Estimated by a model fitted to DFT

With estimated r2SCAN+rVV10, we obtain for Na(100) on TiSe(10-10) a work of separation of 0.68 J/m².
With estimated r2SCAN+rVV10, we obtain for Pnma Ir2Si(010) on Ia-3 Dy2O3(110) (remark: this method failed a lab check: work of separation) a work of separation of 1.69 J/m².
Calculations on Pnma PtSi(100) on I-42d CuAlTe2(001) with estimated r2SCAN+rVV10 (remark: this method failed a lab check: work of separation) yield a work of separation of 1.5 J/m².
Calculations on TbHg(100) on body-centered cubic W(111) with estimated r2SCAN+rVV10 yield a work of separation of 3.68 J/m².
Calculations on NiB(010) on VNi₃(112) with estimated r2SCAN+rVV10 yield a work of separation of 4.02 J/m².
With estimated r2SCAN+rVV10, we obtain for AgMg(110) on TiO2(001) (brookite structure) (remark: this method failed a lab check: a work of adhesion's change between two substrates) a work of separation of 1.15 J/m².
Calculations on PrH₂(111) on In(101) with estimated r2SCAN+rVV10 yield a work of separation of 1.18 J/m².
With estimated r2SCAN+rVV10, we obtain for Pt₂Ge(10-11) on Ta(100) a work of separation of 5.4 J/m².